Compound & Symmetry & Functional & Largest atomic moment [μB] \\
\hline
CoIn11Mo12O48 & Cmmm, No. 65 & ML-r²SCAN+U & 2.69 \\